Machine-learning estimates for real and hypothetical materials

Calculations on C40-structured NbSi₂ (0001) with a Cu (111) overlayer with ML-r2SCAN+rVV10 (remark: this method failed a lab check) yield an interfacial work of separation of 3.5 J m⁻².

With ML-r2SCAN meta-GGA, we obtain for the (11-1) surface of HgCdO2 (C2/m) (from the bulk band edges) an ionization potential (IP) of 5.4 eV.